| Crystal | Space group | Functional | Result |
|---|---|---|---|
| BaSeF | Immm, no. 71 | ML-DFT-HSE06 | estimated band-gap energy 2.02 eV |
| SrTiO3(110)/cubic CdSe(110) | - | ML-r2SCAN+rVV10 with HSE06 band edges | valence band step from the substrate to the film -1.62 eV |